# Learned estimates of DFT results for possibly hypothetical materials

ML-r2SCAN+rVV10 run on Si–Sr–O glass (32.7 at.% Si, 1 at.% Sr and 66.3 at.% O) (remark: a learned potential made the glass) finished: density = 2.30 g/cm³
ML-r2SCAN+rVV10 run on Sn–Zn–In–O glass (18.7 at.% Sn, 17.1 at.% Zn, 4 at.% In and 60.3 at.% O) (remark: a learned potential made the glass) finished: density = 6.34 g/cm³
ML-r2SCAN+rVV10 run on La–Ta–Zr–O glass (14 at.% La, 14 at.% Ta, 5.3 at.% Zr and 66.7 at.% O) (remark: a learned potential made the glass) finished: density = 6.99 g/cm³
ML-r2SCAN+rVV10 run on amorphous W49Sn28Si14Ga9 oxide (remark: a learned potential made the glass) finished: density = 5.31 g/cm³